Estimated by a model fitted to DFT

ML-estimated HSE06 run on rutile SnO2, 1NN complex of the Cd_Sn substitutional defect with the Be_Sn substitutional defect finished: energy gain upon Be_Sn(-2) + Cd_Sn(-2) → Be_Sn–Cd_Sn(-4) = -1.33 eV
estimated HSE06 run on α-Al2O3, complex of W at an Al site and Zr on the Al site finished: binding energy (positive if they attract) (W_Al(0) + Zr_Al(0) → W_Al–Zr_Al(0)) = 1.27 eV